Ag2ZnSiO4 (space group Pc) by ML-DFT-r2SCAN (remark: without LO-TO splitting) => highest-frequency Γ mode without LO–TO splitting 908 1/cm
interface between CuAu (101) and β-NaFeO2-type LiGaO2 (100) by ML-r²SCAN+rVV10 (remark: this method failed a lab check) => interfacial work of separation 1.48 J m-2
zinc aluminum oxide ZnAl10O16 (space group R3m) by ML-r²SCAN+rVV10 => shear modulus 116 GPa
TlSc3Ta2W2O16 (space group C2/c) by ML-DFT-HSE06 => estimated energy gap 3.99 eV
Rb3LiSe2 (space group R3m), (01-18) surface by ML-r²SCAN+rVV10 => E_vac − E_VBM 3.15 eV
amorphous Ni49K31Fe16B4 oxide by ML-r²SCAN+rVV10 (remark: a learned potential made the glass) => E 45.6 GPa
YAl3Ga6SbSe15 (space group Amm2) by ML-r²SCAN+rVV10 => compression modulus 30.7 GPa
a-Se-Sb-Si-Ge (10 at.% Sb, 6 at.% Si and 4 at.% Ge, balance Se) by ML-r²SCAN+D3 (remark: a learned potential made the glass) => energy of formation per atom -0.09 eV per atom
ErBi2O4Cl (space group P4/mmm), Mg-for-Bi substitution (MgBi) by ML-r²SCAN with HSE06 band edges (remark: further charges may be stable; 4f levels left out) => (0/1-) level relative to the valence band maximum 0.55 eV
Ca3HfTi2O9 (space group P-3m1) by ML-DFT-r2SCAN => ε(0) 138
Nb3Te/Ge (100) by ML-DFT-r2SCAN => interfacial energy γ 0.60 J m-2
LaCaAsO6 (space group P6322) by ML-r²SCAN, quasi-harmonic to first order => mean linear thermal expansion coefficient at 300 K from r2SCAN 6.0 ×10⁻⁶ K⁻¹
Mn2Ga18As4P (space group P-3m1) by ML-DFT-r2SCAN => shear modulus 33.2 GPa
As4O6 (space group I-43m), (411) surface plane by ML-r²SCAN+rVV10 => surface energy per unit area 0.17 J m-2
TaP (101) [I41md]/AlGaAs2 (001) [P-4m2] [zincblende (100)] Schottky contact by ML-r²SCAN+rVV10 with HSE06 band edges (remark: this method failed a lab check) => Schottky barrier Φ_n 0.95 eV
C28H20CuN6O8S2 (space group P-1), (01-1) surface plane by ML-r²SCAN+rVV10 => E_vac − E_VBM 5.65 eV
sodium cobalt oxide Na3Co7O14 (space group Cm) by ML-r²SCAN+U => estimated energy gap 1.29 eV
hafnium silicide Hf3Si (space group Pnma) by ML-DFT-r2SCAN => formation enthalpy -0.50 eV per atom
amorphous germanium niobium oxide (Ge0.7Nb0.3O2.15) by ML-DFT-r2SCAN (remark: a learned potential made the glass) => static dielectric constant ε_0 8.6
Ir in the Pt matrix (T = 900 K) by ML-DFT-r2SCAN => free energy of solute segregation to grain boundaries 0.05 eV
Li3LaSb2 (space group P-3m1) by ML-DFT-HSE06 => clamped-ion dielectric permittivity ε(∞) 12.7
V5Si3 on β-Ga2O3(010) by ML-r²SCAN with HSE06 band edges (remark: this method failed a lab check) => Schottky barrier Φ_n 0.37 eV
BaZn2Si2O7 (space group Cmcm), Fe-for-Zn substitution (FeZn) by ML-DFT-HSE06 (remark: further charges may be stable) => (0/1-) level relative to the valence band maximum 5.14 eV
two-layer CuI by ML-r²SCAN+rVV10 (remark: this method failed a lab check) => work of adhesion 0.255 J m-2